Surrogate-model predictions

| Compound | Method | Remark | Work of separation [J/m^2] |
|---|---|---|---|
| KF (100) (Fm-3m)/LaAlO₃ (11-20) (R-3c) stack | ML-estimated r2SCAN+rVV10 | - | 0.53 |
| OsP₂ (010) (Pnnm)/Al₅C₃N (0001) (P6₃/mmc) stack | ML-estimated r2SCAN+rVV10 | - | 0.86 |
| Th (100) (Fm-3m)/SrMg₂N₂ (10-11) (P-3m1) stack | ML-estimated r2SCAN+rVV10 | this method failed a lab check: work of separation | 1.4 |
| BaMg₂Bi₂ (0001) (P-3m1)/MgGeAs₂ (110) (I-42d) stack | ML-estimated r2SCAN+rVV10 | - | 0.72 |